Note: every value here is a machine-learned estimate of the named method's result; none was calculated or measured. Some random noise has been added.

The ML-estimated r²SCAN work of separation for thallium (0001) bonded to molybdenum disilicide (101) with 8.5 atoms of H per square nanometre in between (remark: not checked against measurements) is 0.8 J/m².
[ML-estimated HSE] The association energy (> 0 is attractive) for neutral defects for an oxygen dopant on a selenium site complexed with palladium at an interstitial site in zincblende ZnSe is 0.7 eV.
Applied to one Pd atom in an interstitial position at the interface that germanium (001) forms with VRh3 (remark: an idealized interface), ML-estimated r²SCAN gives the interfacial dopant segregation energy as about -1.60 eV.
Evaluating the relaxed interfacial work of separation for nickel (001) on yttrium orthosilicate (001) with an amount of S equivalent to 0.62 ML trapped beneath the film (remark: this method failed a lab check: a work of adhesion's change between two substrates) with ML-estimated r2SCAN+rVV10 gives 0.7 J/m².
In the ML-estimated HSE description of Hf(i)-S(i) in CuAu-I ordered As2GaIn (P-4m2, No. 115, an ordered alloy), the pairing energy for neutral pair from neutral constituents (positive means attraction) is 0.89 eV.
Property: interfacial work of separation (both surfaces relaxed, impurity retained by the one that binds it more strongly); system: a layer of copper (111) on a substrate of B-ended tantalum diboride (0001) with 0.77 ML of C sandwiched between them (remark: not checked against measurements); ML-estimated r²SCAN value: 0.77 J/m².
For reference, the ML-estimated r²SCAN relaxed separation work (lower of the values for leaving the impurity on the film or on the substrate) for the molybdenum (110)/niobium monoboride (010) stack with 1.3e15 atoms/cm² of Mn between the layers (remark: not checked against measurements) is about 5.4 J/m².
With ML-estimated r2SCAN+rVV10, the interfacial work of separation (both surfaces relaxed, impurity retained by the one that binds it more strongly) for iridium (001) on titanium nitride (001) with Zr at 1/4 monolayer coverage trapped beneath the film (remark: this method has passed no lab check, and failed one on pairs that react) is 2.2 J/m².
In this work, the work of adhesion (energy per area to part the interface into relaxed surfaces, leaving the impurity where the energy is lower) for the nickel monoaluminide (110)/tungsten monoboride (112) interface with 5.2 atoms of S per square nanometre (remark: not checked against measurements) at the ML-estimated r²SCAN level is about 0.88 J/m².
The ML-estimated r²SCAN result for the segregation energy (final minus initial energy as the dopant leaves the semiconductor interior for the best interface site) of an interstitial Al atom at the junction of tin (white tin) and silicon (110) (remark: an idealized interface) is about -2.0 eV.
